ML estimates for real and hypothetical materials (not first-principles results):

BiSr₃As (Pmmn)
functional: ML-HSE
electronic contribution to the dielectric constant: 8.5

Ac2O3 (Pnma), (100) surface
functional: ML-r²SCAN+rVV10
surface formation energy: 0.92 J m-2

BaZnSnSe4 (P31), (10-10) surface, from the bulk band edges
functional: ML-HSE
ionization energy: 5.70 eV

monoclinic lanthanum oxyorthosilicate (010)/tetragonal copper gallium diselenide (101) heterostructure
functional: ML-r²SCAN+rVV10 with HSE06 band edges
VBO (film relative to the substrate): -2.38 eV

HfScCN (P4/mmm)
functional: ML-r²SCAN
bulk modulus B: 231 GPa

FrReO4 (Pnma)
functional: ML-PBE0
formation energy from the elements: -1.88 eV atom⁻¹

CuPtPdLa (C2)
functional: ML-r²SCAN
predicted band gap: 0.00 eV

a-SiO₂/(Na,V)O_x/a-HfO₂ (Na:V = 50:50 in the interlayer)
functional: ML-r²SCAN
remark: a learned potential made the glass; this method failed a lab check; the HfO2 is largely crystalline
threshold voltage shift ΔV_th: -1.096 V

monolayer ZrNCl on IrTe2
functional: ML-r²SCAN+rVV10 with HSE06 band edges
remark: this method failed a lab check
E_c − E_F at the interface: 0.45 eV

ordered Rb₀.₅K₁.₅InBr₃ (C2/m)
functional: ML-r²SCAN+rVV10
formation energy from the elements: -1.55 eV atom⁻¹

Ca₉In₃Sn₂As₃Pd₁₀ (I4̄m2)
functional: ML-r²SCAN
bulk modulus B: 72 GPa

C₆H₁₈Cl₄P₂Si (P2₁/c)
functional: ML-HSE
predicted band gap: 5.64 eV

CrThB₄ (0001) (P6̄m2)
functional: ML-r²SCAN+rVV10
workfunction: 3.23 eV

Mo₂FeSi₆ (R3̄m)
functional: ML-r²SCAN
formation energy from the elements: -0.27 eV atom⁻¹

ordered K₀.₅Li₀.₅NbO₃ (Pm)
functional: ML-HSE
predicted band gap: 3.72 eV

monoclinic strontium germanate (111̄)/anosovite-type tantalum(V) nitride (110) heterostructure
functional: ML-r²SCAN+rVV10 with HSE06 band edges
VBO (film relative to the substrate): -2.62 eV